{"formula": "orthorhombic Ti4Ru3Cu(001) surface", "sg": "Pmmm", "xc": "ML-r2SCAN", "electron work function [eV]": 4.35}